At room temperature, Br2 Os1 has an ML-estimated formation enthalpy of -0.27 eV/at..

At room temperature, Tl0.8Ag0.2InSe2 has an ML-estimated energy gap of 1.46 electronvolts.

At room temperature, Mn1 Pb1 S4 [P21/c] has an ML-estimated average atomic volume of 21.9 Å^3.

At room temperature, Ga2 Os2 S5 Se2 has an ML-estimated Poisson's ratio of 0.21.

At room temperature, Tl3Pb2Se11 has an ML-estimated work function Φ of 6.41 electron volts.

At room temperature, Cd2N6 has an ML-estimated formation enthalpy of 0.64 eV/at..

At room temperature, Au1 Li1 O4 Zn2 (Pmn21) has an ML-estimated energy gap of 2.94 electronvolts.

At room temperature, H6 Na2 O6 Zr1 (R-3) has an ML-estimated out-of-plane lattice constant of 8.9 Å.

At room temperature, O7 Si3 Sn1 has an ML-estimated ε_∞ of 2.9.

At room temperature, ZnSb1.92As0.08F12 has an ML-estimated shear modulus of 16.0 GPa.

At room temperature, Hf0.05Ti0.95C has an ML-estimated work function Φ of 4.47 electron volts.

At room temperature, Al1.29Pt2.71 has an ML-estimated polycrystalline Young's modulus of 171 gigapascals.

At room temperature, Gd6 K2 O12 Ti1 has an ML-estimated energy gap of 4.01 electronvolts.

At room temperature, Yb0.03Er0.97RhO3 has an ML-estimated energy gap of 1.43 electronvolts.

At room temperature, Sr2In2B4O11 has an ML-estimated longitudinal velocity of 5926 m/s.

At room temperature, BaSn4Rh4 [P42/nmc] has an ML-estimated a lattice parameter of 7.10 Å.